Surrogate-model predictions

{"formula": "VTc(111) (Pm3̄m)/Si(111) (Fd3̄m)", "xc": "surrogate r²SCAN+rVV10", "remark": "this method failed a lab check: work of separation", "work of separation (WoS) [J/m2]": 4.6}
{"formula": "P6/mmm TaB2(10-12) on I-42d AgGaTe2(110)", "xc": "surrogate r²SCAN+rVV10", "remark": "this method failed a lab check: work of separation", "work of separation (WoS) [J/m2]": 2.1}
{"formula": "β-silicon nitride-structured Si₃N₄(101̄0)/Zn(0001) interface", "xc": "surrogate r²SCAN+rVV10", "remark": "this method failed its lab check", "interfacial cleavage energy [J/m2]": 1}
{"formula": "Cu₂CdSiTe₄(001) (I4̄2m)/BeO₂H₂(011) (P2₁2₁2₁)", "xc": "surrogate r²SCAN+rVV10", "work of separation (WoS) [J/m2]": 0.3}
{"formula": "V₂O₅(001) (P2₁/m)/CaH₂(001) (Pnma)", "xc": "surrogate r²SCAN+rVV10", "work of separation (WoS) [J/m2]": 0.9}
{"formula": "AuZn(110) (Pm3̄m)/ScNiSb(110) (F4̄3m)", "xc": "surrogate r²SCAN+rVV10", "remark": "this method failed a lab check: work of separation", "work of separation (WoS) [J/m2]": 2.1}
{"formula": "PbS(100) (Fm3̄m)/Ge₂As₂Te₅(0001) (P3̄m1)", "xc": "surrogate r²SCAN+rVV10", "work of separation (WoS) [J/m2]": 0.3}
{"formula": "MoC(101̄0) (P6̄m2)/ThN(100) (Fm3̄m)", "xc": "surrogate r²SCAN+rVV10", "work of separation (WoS) [J/m2]": 3.2}
{"formula": "Ru₂Si(010) (Pnma)/InGaAs₂(100) (P4̄m2) [zincblende (110)]", "xc": "surrogate r²SCAN+rVV10", "remark": "this method failed a lab check: work of separation", "work of separation (WoS) [J/m2]": 2.3}
{"formula": "TiRu(110) (Pm3̄m)/SrNb₄O₆(001) (P4/mmm)", "xc": "surrogate r²SCAN+rVV10", "work of separation (WoS) [J/m2]": 2.2}
{"formula": "Bi(011̄2) (R3̄m)/InSe(0001) (P6₃/mmc)", "xc": "surrogate r²SCAN+rVV10", "remark": "this method failed a lab check: work of separation", "work of separation (WoS) [J/m2]": 0.2}
{"formula": "Na₂O(111)/NiAl(110) interface", "xc": "surrogate r²SCAN+rVV10", "remark": "this method failed a lab check: a work of adhesion's change between two substrates", "interfacial cleavage energy [J/m2]": 0.6}
{"formula": "Cu₃Au(110) (Pm3̄m)/LiBr(100) (Fm3̄m)", "xc": "surrogate r²SCAN+rVV10", "remark": "this method failed a lab check: work of separation", "work of separation (WoS) [J/m2]": 0.5}
{"formula": "Pb₂OClF(010) (Cmme)/Ge(110) (Fd3̄m)", "xc": "surrogate r²SCAN+rVV10", "work of separation (WoS) [J/m2]": 0.6}
{"formula": "ZrTe₂(0001) (P3̄m1)/NiTe₂(0001) (P3̄m1)", "xc": "surrogate r²SCAN+rVV10", "work of separation (WoS) [J/m2]": 0.4}
{"formula": "Be(0001) (P6₃/mmc)/BaZrO₃(110) (Pm3̄m)", "xc": "surrogate r²SCAN+rVV10", "remark": "this method failed a lab check: work of separation", "work of separation (WoS) [J/m2]": 1.6}
{"formula": "Y-ended YB₂(112̄1)/Mo(110) interface", "xc": "surrogate r²SCAN+rVV10", "remark": "this method has passed no lab check, and failed one on pairs that react", "interfacial cleavage energy [J/m2]": 2.4}
{"formula": "Pd₂Si(101̄1)/Ag(001) interface", "xc": "surrogate r²SCAN+rVV10", "remark": "this method has passed no lab check, and failed one on pairs that react", "interfacial cleavage energy [J/m2]": 2.1}
{"formula": "NbN(100) (Fm3̄m)/AuZn(100) (Pm3̄m)", "xc": "surrogate r²SCAN+rVV10", "work of separation (WoS) [J/m2]": 2.2}
{"formula": "Bi₂Ru₂O₇(111) (Fd3̄m)/Sb₂Te₂Se(0001) (R3̄m)", "xc": "surrogate r²SCAN+rVV10", "remark": "this method failed a lab check: work of separation", "work of separation (WoS) [J/m2]": 0.5}
{"formula": "LaScO₃(001) (Pnma)/LaGaO₃(100) (Pnma)", "xc": "surrogate r²SCAN+rVV10", "work of separation (WoS) [J/m2]": 3.1}
{"formula": "Hf₅Si₃(101̄0) (P6₃/mcm)/CeO₂(110) (Fm3̄m)", "xc": "surrogate r²SCAN+rVV10", "remark": "this method failed a lab check: work of separation", "work of separation (WoS) [J/m2]": 3.5}
{"formula": "Zr₂N₂S(0001) (P6₃/mmc)/SiC₂N₄(111) (Pn3̄m)", "xc": "surrogate r²SCAN+rVV10", "work of separation (WoS) [J/m2]": 1.4}
{"formula": "ThO₂(111) (Fm3̄m)/TlErS₂(0001) (R3̄m)", "xc": "surrogate r²SCAN+rVV10", "work of separation (WoS) [J/m2]": 0.3}